Estimated by a model fitted to DFT

Pm-3n Nb3Pt(100) on I4/mcm Hf2Ge(101); ML-predicted r²SCAN+rVV10; W_sep 4.11 J m⁻²
Pm-3m RuAl(110) on Pm-3m Ti3InN(110); ML-predicted r²SCAN+rVV10; W_sep 4.74 J m⁻²
NaN3(01-12) [R-3m] with a CoSi2(110) [Fm-3m] overlayer; ML-predicted r²SCAN+rVV10 (remark: this method failed a lab check: work of separation); W_sep 0.46 J m⁻²
VB2(10-12) [P6/mmm] with a TaN(100) [Fm-3m] overlayer; ML-predicted r²SCAN+rVV10; W_sep 4.38 J m⁻²
Os(0001) in contact with C40-structured NbSi2(0001); ML-predicted r²SCAN+rVV10 (remark: this method has passed no lab check, and failed one on pairs that react); W_sep 4.68 J m⁻²
P63/mmc Cr2AlC(0001) on P-6m2 GaSe(0001); ML-predicted r²SCAN+rVV10 (remark: this method failed a lab check: work of separation); W_sep 1.42 J m⁻²
MoTe2(001) [P21/m] with a NbP(001) [I41md] overlayer; ML-predicted r²SCAN+rVV10; W_sep 1.98 J m⁻²
Fd-3m LaNi2(100) on Pm-3m ScPd3(100); ML-predicted r²SCAN+rVV10; W_sep 3.11 J m⁻²
Cu(001) in contact with rock salt-structured NbN(110); ML-predicted r²SCAN+rVV10 (remark: this method has passed no lab check, and failed one on pairs that react); W_sep 2.97 J m⁻²
NbB(001) [Cmcm] with a PtGe2(110) [Pnnm] overlayer; ML-predicted r²SCAN+rVV10; W_sep 3.09 J m⁻²
Nb5N6(10-12) [P63/mcm] with a Cr3C2(001) [Pnma] overlayer; ML-predicted r²SCAN+rVV10; W_sep 3.49 J m⁻²
TmMg(100) [Pm-3m] with a Ti2GaN(0001) [P63/mmc] overlayer; ML-predicted r²SCAN+rVV10; W_sep 3.09 J m⁻²
CuAu(110) [P4/mmm] with a CoGa3(001) [P42/mnm] overlayer; ML-predicted r²SCAN+rVV10; W_sep 2.68 J m⁻²
Ag3PS4(010) [Pmn21] with a Ti4O5(101) [I4/m] overlayer; ML-predicted r²SCAN+rVV10 (remark: this method failed a lab check: work of separation); W_sep 2.93 J m⁻²
Hf5Te4(110) [I4/m] with an AuSn(0001) [P63/mmc] overlayer; ML-predicted r²SCAN+rVV10; W_sep 1.36 J m⁻²
MgSb2O6(101) [P42/mnm] with a MgPdF6(01-12) [R-3] overlayer; ML-predicted r²SCAN+rVV10; W_sep 0.75 J m⁻²
Cu3Au(111) on Sb2O3(100) (valentinite structure); ML-predicted r²SCAN+rVV10 (remark: this method failed a lab check: a work of adhesion's change between two substrates); W_sep 0.52 J m⁻²
Fd-3m YNi2(110) on Pm-3m SrMg(110); ML-predicted r²SCAN+rVV10; W_sep 2.17 J m⁻²
P-3m1 Sc2C(0001) on P-6m2 ZrTe(10-10); ML-predicted r²SCAN+rVV10; W_sep 2.02 J m⁻²
P63/mmc Mg(0001) on C2/m Sr2Ru3O10(100); ML-predicted r²SCAN+rVV10; W_sep 3.9 J m⁻²
Ca(110) [Fm-3m] with an Er(10-10) [P63/mmc] overlayer; ML-predicted r²SCAN+rVV10; W_sep 1.45 J m⁻²
LaSeF(10-10) [P63/mmc] with a FePd(001) [P4/mmm] overlayer; ML-predicted r²SCAN+rVV10 (remark: this method failed a lab check: work of separation); W_sep 1.25 J m⁻²
TmTl(100) [Pm-3m] with a MoN(10-10) [P63mc] overlayer; ML-predicted r²SCAN+rVV10; W_sep 3.52 J m⁻²
VIr3(111) [Pm-3m] with a TiN(100) [Fm-3m] overlayer; ML-predicted r²SCAN+rVV10; W_sep 2.54 J m⁻²
Co(0001) in contact with rock salt-structured ZrC(001); ML-predicted r²SCAN+rVV10 (remark: this method has passed no lab check, and failed one on pairs that react); W_sep 2.99 J m⁻²
K2SO4(001) [Pnma] with a Cu(100) [Fm-3m] overlayer; ML-predicted r²SCAN+rVV10 (remark: this method failed a lab check: work of separation); W_sep 0.34 J m⁻²
YPt3(110) [Pm-3m] with a W2C(101) [Pbcn] overlayer; ML-predicted r²SCAN+rVV10; W_sep 4.68 J m⁻²
P63mc Ru7B3(0001) on Fm-3m NiSi2(111); ML-predicted r²SCAN+rVV10; W_sep 4.54 J m⁻²
P63/mmc Os(0001) on Im-3m Ta(100); ML-predicted r²SCAN+rVV10; W_sep 5.48 J m⁻²
P4/mmm MnPt(110) on Fd-3m ZrMo2(110); ML-predicted r²SCAN+rVV10; W_sep 4.19 J m⁻²
ZrO2(111) [Fm-3m] with a SrHg(111) [Pm-3m] overlayer; ML-predicted r²SCAN+rVV10 (remark: this method failed a lab check: work of separation); W_sep 0.95 J m⁻²
Mo2GaC(0001) [P63/mmc] with a Nb6C5(11-1) [C2/m] overlayer; ML-predicted r²SCAN+rVV10; W_sep 4.29 J m⁻²